These calculated values have been blurred a little, so none is exact

| formula | case | method | result |
|---|---|---|---|
| cubic BN | Mg on the B sublattice immediately neighbouring the C-on-B substitution | approximate HSE06 | binding energy (positive if they attract) (C_B(-1) + Mg_B(-1) → C_B–Mg_B(-2)) 0.13 eV |
| β-Ga2O3 | complex of beryllium on the gallium site and indium in place of one gallium atom | approximate HSE06 | energy released by the reaction Be_Ga(0) + In_Ga(0) → Be_Ga–In_Ga(0) 0.4 eV |